ML-DFT-r2SCAN gives Ca2LaZn3 (space group Cmmm) a bulk modulus B_0 of 40 GPa. ML-DFT-PBEsol gives LaZr9In6Hg2Pt30 (space group P-6) a bulk modulus B_0 of 189 GPa. ML-DFT-r2SCAN predicts that NaLiSi2 (space group #15) has a bulk modulus B_0 of 28 GPa. ML-DFT-r2SCAN gives Zr6NiO2 (space group #189) a bulk modulus B_0 of 152 GPa. ML-DFT-r2SCAN predicts that Ti3In3Ge3Bi3O22 (space group #109) has a bulk modulus B_0 of 184 GPa. ML-r2SCAN+U gives SrCo(SO4)2 (space group R-3) a bulk modulus B_0 of 67 GPa. ML-DFT-r2SCAN predicts that Ru2AuAl3 (space group #123) has a bulk modulus B_0 of 192 GPa. ML-DFT-r2SCAN gives La11ZnGa8Pd2 (space group P4/mmm) a bulk modulus B_0 of 57 GPa.